Estimates for ideal, clean interfaces

estimated r²SCAN+rVV10 predicts that I41/amd Sn(110) on R-3m Bi2Te2S(0001) (remark: this method failed a lab check: work of separation) has an interfacial work of separation of 0.34 J m-2. estimated r²SCAN+rVV10 predicts that Pa-3 ZnSe2(100) on P42/mnm NiF2(110) has an interfacial work of separation of 0.48 J m-2. estimated r²SCAN+rVV10 predicts that orthorhombic TiSi(210) on a trigonal Ti6O(10-10) substrate has an interfacial work of separation of 3.58 J m-2. estimated r²SCAN+rVV10 gives tetragonal V3B2(100) on a rhombohedral SrCN2(01-12) substrate (remark: this method failed a lab check: work of separation) an interfacial work of separation of 1.91 J m-2. estimated r²SCAN+rVV10 gives monoclinic TaSb2(10-1) on a cubic Fe(110) substrate an interfacial work of separation of 2.52 J m-2. estimated r²SCAN+rVV10 gives Pnma PtSi(011) on P42/nmc HgI2(001) (remark: this method failed a lab check: work of separation) an interfacial work of separation of 0.67 J m-2. estimated r²SCAN+rVV10 gives Fm-3m Al(110) on I4/mmm WSi2(101) an interfacial work of separation of 2.24 J m-2. estimated r²SCAN+rVV10 predicts that Pm-3m LaPd3(110) on I-4 ZnGa2Te4(100) (remark: this method failed a lab check: work of separation) has an interfacial work of separation of 1.66 J m-2. estimated r²SCAN+rVV10 predicts that cubic AcH2(111) on a cubic HoTl(111) substrate has an interfacial work of separation of 1.47 J m-2. estimated r²SCAN+rVV10 predicts that Pm-3m CuAu3(100) on F-43m InSb(100) (remark: this method failed a lab check: work of separation) has an interfacial work of separation of 2.03 J m-2. estimated r²SCAN+rVV10 predicts that sulvanite-type Cu3VSe4(100) on a tetragonal PtS(101) substrate has an interfacial work of separation of 0.68 J m-2. estimated r²SCAN+rVV10 gives a Be(0001) coating on B-type pentoxide-structured Ta2O5(111) (remark: this method failed a lab check: a work of adhesion's change between two substrates) an interfacial work of separation of 0.73 J m-2. estimated r²SCAN+rVV10 predicts that cubic Laves phase MgCu2(111) on a cubic ScAl3(100) substrate has an interfacial work of separation of 3.05 J m-2. estimated r²SCAN+rVV10 predicts that tetragonal NbRu(111) on a tetragonal MnGa(001) substrate has an interfacial work of separation of 4.17 J m-2. estimated r²SCAN+rVV10 predicts that a Ta(110) coating on C(110) (diamond type) (remark: this method failed its lab check) has an interfacial work of separation of 6.03 J m-2. estimated r²SCAN+rVV10 predicts that body-centered cubic V(110) on a Nowotny–Juza LiZnP(110) substrate (remark: this method failed a lab check: work of separation) has an interfacial work of separation of 3.11 J m-2.